Learned estimates of DFT results for possibly hypothetical materials.

* Ta2CSe2 (P-3m1): ML-DFT (r2SCAN) orientation-averaged linear expansion coefficient α(300 K) 8.8 ppm/°C
* GaAgO2 (R-3m), As dopant on an O site (As_O): ML-hybrid DFT (HSE06) (remark: further charges may be stable) (0/+1) CTL above the VBM 0.84 eV
* GaCoF6 (C2/m): ML-DFT (r2SCAN) effective mass of holes 10.0 m0
* β-(Al0.75In0.25)2O3–β-(In0.125Ga0.875)2O3 heterointerface grown on β-Al1.25Ga0.75O3(−201): an ML model of a dielectric-dependent hybrid + spin-orbit coupling (remark: this method failed a lab check) valence band offset of β-Al1.5In0.5O3 with respect to β-In0.25Ga1.75O3 -0.17 eV
* amorphous P0.81Mg0.19O1.039N0.784: ML-r²SCAN with HSE06's shift (remark: a learned potential made the glass; this method failed a lab check) estimated Tauc optical gap 5.61 eV
* Zr5Mg10Te8S12(121) surface (Immm), from the bulk band edges: ML-DFT (r2SCAN) ionization potential 5.14 eV
* AlCdSbS (Pna21), vacancy on the S sublattice (V_S): ML-DD-RSH-CAM (remark: further charges may be stable) (0/+1) CTL above the VBM 0.61 eV
* PbI2 monolayer supported on Zn (10-10): ML-r²SCAN+rVV10 work per unit area to rigidly separate the interface 0.25 J m-2